Estimates, from a fitted model

Al2As2Cu4MoO15 is described by an ML-estimated elastic constant C11 of 160 GPa. ZnCu0.1Ag0.9 is described by an ML-estimated elastic constant C11 of 103 GPa. H0.3F1.7 is described by an ML-estimated elastic constant C11 of 8.6 GPa.